ML estimates for possibly hypothetical materials (not calculations):

monoclinic CsMoSbO5 (space group P21/c) by ML-DFT-r2SCAN -> shear elastic modulus 11.6 GPa
orthorhombic Ca2GeO4(101) covered by cubic AlAs(110) by ML-r²SCAN+rVV10 with HSE06 band edges -> valence band discontinuity ΔEv (positive if higher in AlAs) 2.55 eV
tetragonal Hf8Cu5Pb2 (space group P42/mnm) by ML-DFT-r2SCAN -> ħω_p 1.97 eV
orthorhombic heptachromium tricarbide by ML-DFT-r2SCAN -> orientation-averaged linear expansion coefficient α(300 K) 7.7 10⁻⁶/K
rhombohedral zirconium nitride bromide (space group R-3m), S_N center by ML-r²SCAN+rVV10 with HSE06 band edges (remark: further charges may be stable) -> charge-state transition level (+/0) referenced to the VBM 2.32 eV
monoclinic KMnH2BP2O9 (space group P21/c) by ML-r²SCAN+U -> shear elastic modulus 29.3 GPa
amorphous gallium-germanium-antimony-selenium (12 at.% Ga, 17 at.% Ge, 18 at.% Sb and 53 at.% Se) by an ML model of a learned potential -> density ρ 4.95 g/cm3
orthorhombic RaAg2SnS4 (space group I222), at 300 K by ML-r²SCAN+rVV10 -> phonon thermal conductivity of the isotopically pure crystal 0.82 W/m·K
a-Ho2O3 on top of 1L-MoSe2 by ML-r²SCAN with hybrid band edges (remark: a learned potential made the glass; this method failed a lab check; 4f levels left out) -> conduction band offset (CBO, Ho2O3 minus MoSe2) 2.84 eV
a-Si21.1Sr9.6P5O64.3 by ML-r²SCAN with HSE06's shift (remark: a learned potential made the glass; this method failed a lab check) -> estimated optical band gap (Tauc) 6.73 eV
orthorhombic Nb3GaSi (space group Cmmm), (061) face by an ML model of the study of adsorption in HSE06+D4 (starting from r²SCAN's structures) -> E_ads(H) from HSE06+D4 -1.39 eV
triclinic Ga30H22F10N2O4 (space group P-1) by ML-r²SCAN+rVV10 -> electron effective mass 0.69 m₀